Surrogate-model predictions (not first-principles results):

Within ML-DFT-r2SCAN, Ba2K2TeSeF2 (space group P4mm) is found to have a total (electronic + ionic) dielectric constant of 10. Sr3PbPtO6 (space group R-3c) was studied in ML-DFT-r2SCAN, where its total (electronic + ionic) dielectric constant equals 18. Y2ZnSe4 (space group Cmcm) was studied in ML-r2SCAN and r2SCAN+rVV10, where its total (electronic + ionic) dielectric constant equals 14. Within ML-r2SCAN+U and HSE06, Ce2MgO2Se2 (space group P42/nmc) is found to have a total (electronic + ionic) dielectric constant of 19.